Machine-learning estimates, not calculations

compound & method & remark & work of separation [J/m²] \\
\hline
tetragonal Ti$_2$N (110)/cubic NbO (100) interface & ML-predicted r2SCAN+rVV10 & - & 4.43 \\
Pnma HfSi(210) on Pm-3n W(100) & ML-predicted r2SCAN+rVV10 & - & 4.75 \\
cubic Cr (100)/tetragonal Bi$_2$O$_2$Se (101) interface & ML-predicted r2SCAN+rVV10 & this method failed a lab check: work of separation & 2.29 \\
orthorhombic BaAg$_2$ (011)/hexagonal Ti$_3$SiC$_2$ (0001) interface & ML-predicted r2SCAN+rVV10 & - & 2.1 \\
Fm-3m Co2MnSi(110) on P-6m2 WC(10-10) & ML-predicted r2SCAN+rVV10 & - & 4.34 \\
monoclinic MoTe$_2$ (001)/tetragonal NbTe$_4$ (111) interface & ML-predicted r2SCAN+rVV10 & - & 0.24 \\
cubic AlP (110)/orthorhombic CaNb$_2$O$_6$ (100) interface & ML-predicted r2SCAN+rVV10 & - & 0.46 \\
trigonal HfTe$_2$ (0001)/monoclinic As$_2$Te$_3$ (100) interface & ML-predicted r2SCAN+rVV10 & this method failed a lab check: work of separation & 0.21 \\
cubic Ir (111)/rhombohedral GaF$_3$ (0001) interface & ML-predicted r2SCAN+rVV10 & this method failed a lab check: work of separation & 1.53 \\
Pm-3m LaPd3(100) on P4/mmm CoPt(001) & ML-predicted r2SCAN+rVV10 & - & 3.95 \\
hexagonal MoP (10-11)/tetragonal NbRu (110) interface & ML-predicted r2SCAN+rVV10 & - & 4.41 \\
hexagonal Tc (10-10)/hexagonal V$_2$AlC (0001) interface & ML-predicted r2SCAN+rVV10 & - & 5.55 \\